## Ba2MgSn2Si3O12 in P-1, (001) surface, from the bulk band edges
ML-DFT-HSE06 results
ionization potential: 5.66 eV

## tetragonal KNaGdNbS₅(102) in P4/nmm, from the bulk band edges
ML-DFT-r2SCAN results
ionization potential: 5.21 eV

## rhombohedral CaLaSiPS₆(101̄1) in R3, from the bulk band edges
ML-DFT-HSE06 results
ionization potential: 6.25 eV

## triclinic Ba₃Zr₂B₆O₁₆(001) in P1̄, from the bulk band edges
ML-DFT-r2SCAN results
ionization potential: 6.36 eV

## triclinic K₆Pb₂O₅(011̄) in P1̄, from the bulk band edges
ML-DFT-HSE06 results
ionization potential: 3.37 eV

## orthorhombic ScAl₂N₃(110) in Pmn2₁, from the bulk band edges
ML-DFT-HSE06 results
ionization potential: 5.45 eV

## Rb3LiNb4Mo3WSe24 in Pmn21, (100) surface, from the bulk band edges
ML-DFT-r2SCAN results
ionization potential: 5.14 eV

## orthorhombic K₂AgNbS₄(101) in Fddd, from the bulk band edges
ML-r2SCAN+rVV10 results
ionization potential: 4.68 eV

## rhombohedral Ba₄ZrS₆(112̄0) in R3̄c, from the bulk band edges
ML-DFT-r2SCAN results
ionization potential: 4.16 eV

## monoclinic Cs₃TlW₂S₈(112) in Pc, from the bulk band edges
ML-r2SCAN+rVV10 results
ionization potential: 5.39 eV

## La2O2S in P-3m1, (10-10) surface, from the bulk band edges
ML-DFT-HSE06 results
ionization potential: 6.24 eV

## triclinic Sr₃Sb₂O₆(011) in P1̄, from the bulk band edges
ML-DFT-r2SCAN results
ionization potential: 4.71 eV

## orthorhombic Mn₂(TeO₃)₃(100) in P2₁2₁2₁, from the bulk band edges
ML-DFT-HSE06 results
ionization potential: 6.21 eV

## monoclinic CaLu₆Be₂O₁₂(312̄) in C2/m, from the bulk band edges
ML-DFT-r2SCAN results
ionization potential: 5.75 eV

## monoclinic Ba₄PtSn₁₁O₁₆(100) in Pm, from the bulk band edges
ML-DFT-r2SCAN results
ionization potential: 4.35 eV

## orthorhombic K₂Rb₂C₂SN₂(021) in Pbam, from the bulk band edges
ML-DFT-HSE06 results
ionization potential: 4.31 eV

## Rb2MoSe4 in Pnma, (001) surface, from the bulk band edges
ML-DFT-HSE06 results
ionization potential: 5.04 eV

## TiAs2O6F2 in P-3, (10-11) surface, from the bulk band edges
ML-r2SCAN+rVV10 results
ionization potential: 9.50 eV

## orthorhombic BaCuO₂(001) in Pnma, from the bulk band edges
ML-DFT-HSE06 results
ionization potential: 4.92 eV

## natroxalate (Na₂C₂O₄), (111̄) slab, from the bulk band edges
ML-DFT-HSE06 results
ionization potential: 7.11 eV

## tetragonal BVO₄(105) in I4̄m2, from the bulk band edges
ML-DFT-r2SCAN results
ionization potential: 8.45 eV

## rhombohedral MgGa₄As₄S(112̄6) in R3m, from the bulk band edges
ML-DFT-HSE06 results
ionization potential: 5.20 eV

## trigonal Tl₃CdMn₂F₉(011̄2) in P3̄m1, from the bulk band edges
ML-r2SCAN+U results
ionization potential: 5.39 eV

## PrTeCl in P4/nmm, (001) surface, from the bulk band edges
ML-r2SCAN+rVV10 results
remark: 4f levels left out
ionization potential: 5.88 eV

## tetragonal MgTiN₂(101) in P4/nmm, from the bulk band edges
ML-DFT-HSE06 results
ionization potential: 4.75 eV

## monoclinic Li₃AgO₂(001) in Cm, from the bulk band edges
ML-r2SCAN+rVV10 results
ionization potential: 3.40 eV

## tetragonal Ag₂MgHfO₄(001) in I4̄2m, from the bulk band edges
ML-DFT-HSE06 results
ionization potential: 6.01 eV

## RaPSe3Br in P-1, (010) surface, from the bulk band edges
ML-DFT-HSE06 results
ionization potential: 6.26 eV

## tetragonal BiCdO₂Br(103) in I4mm, from the bulk band edges
ML-DFT-r2SCAN results
ionization potential: 6.32 eV

## Li4SO5 in C2/c, (001) surface, from the bulk band edges
ML-DFT-HSE06 results
ionization potential: 6.66 eV

## monoclinic Ca₂O(SO₄) in C2/m, (001) slab, from the bulk band edges
ML-DFT-r2SCAN results
ionization potential: 6.38 eV

## NaTmF4 in P3, (0001) surface, from the bulk band edges
ML-DFT-HSE06 results
remark: 4f levels left out
ionization potential: 9.77 eV